Approximate values: calculated results with some random noise added.

The short answer is that the approximate HSE06 (Ansatz, unrelaxed, k points: 2) segregation energy from the bulk for P substituting for Si in atomic layer 1 (site 1, coordinated by 2 Ti, 1 Ge and 3 Si) in sample 4 of an amorphous Ti₀.₅₀(Si,Ge)0.50 contact on Si₀.₅Ge₀.₅ is -0.73 eV.
The segregation energy from the bulk that approximate r2SCAN (VASP, relaxed) assigns to S substituting for Si in plane 2 (site 1, 4 Si neighbors) at the a-Ti₀.₅₀Si₀.₅₀/Si interface, wide sample 3 is -1.39 eV.
Note on carbon incorporated in the film on the silicon site surrounded by 7 titanium and 2 silicon atoms (site 7) in sample 1 of silicon contacted with amorphous Ti₀.₆₂Si₀.₃₈: segregation energy from the bulk with approximate r2SCAN (Ansatz, unrelaxed) is -0.39 eV.
For a system consisting of the Si/amorphous Ti₀.₅₀Si₀.₅₀ interface (sample 10) with B in place of Si at site 1 of layer 1 (neighboring atoms: 1 Ti and 4 Si), the approximate r2SCAN (Ansatz, unrelaxed, k points: 4) segregation energy from the bulk is -0.86 eV.
For reference, the approximate HSE06+SOC segregation energy from the bulk for the Ga impurity with 2 titanium and 6 silicon neighbours in a cavity of the amorphous Ti₀.₅₀Si₀.₅₀ overlayer contacting the Si substrate (site 1 of wide sample 3) is about -0.38 eV.
The approximate r2SCAN (VASP, unrelaxed, k points: 4) result for the segregation energy from the bulk of the Al-on-Si defect in atomic layer 3 (site 3, next to 4 Si atoms) of the Si/amorphous Ni₀.₅₀Si₀.₅₀ junction, sample 4 is -0.01 eV.
The approximate r2SCAN (Ansatz, unrelaxed, k points: 4) number for the segregation energy from the bulk of P for Si in plane 2 (site 1, with 3 Ge and 1 Si as neighbours) at a contact of amorphous Ni0.50(Si,Ge)0.50 on Si0.5Ge0.5, sample 4 is about -1.12 eV.
What does approximate HSE06+SOC give for the segregation energy from the bulk of Ga for Si in plane 4 (site 1, with 2 Ge and 2 Si as neighbours) at a contact of amorphous Ti0.50(Si,Ge)0.50 on Si0.5Ge0.5, sample 14? about -0.32 eV.
Question: For the B-on-Si defect in atomic layer 4 (site 2, next to 4 Si atoms) of the Si/amorphous Ti₀.₅₀Si₀.₅₀ junction, sample 5, what is the segregation energy from the bulk in approximate HSE06 (VASP, unrelaxed)? Answer: -0.91 eV.
The approximate r2SCAN (VASP, relaxed, spin orbit: False) functional places the segregation energy from the bulk for the In-on-Si defect in atomic layer 3 (site 1, next to 4 Si atoms) of the Si/amorphous Ni₀.₅₀Si₀.₅₀ junction, sample 3 at about 0.18 eV.
For the segregation energy from the bulk of B substituting for Si in plane 5 (site 8, 4 Si neighbors) at the a-Ti₀.₅₀Si₀.₅₀/Si interface, wide sample 1, approximate r2SCAN (Ansatz, unrelaxed) yields -0.31 eV.
Evaluating the segregation energy from the bulk for the Si/amorphous Ti₀.₅₀Si₀.₅₀ interface (sample 7) with As in place of Si at site 1 of layer 2 (neighboring atoms: 1 Ti and 4 Si) with approximate r2SCAN (VASP, relaxed, k points: 4) gives about -0.23 eV.
